Estimated by a model fitted to DFT

## polar orthorhombic HfO2, Lu_Hf-Li_i pair
ML-estimated HSE06 results
binding energy associated with Lu_Hf(-1) + Li_i(+1) → Lu_Hf–Li_i(0): 0.28 eV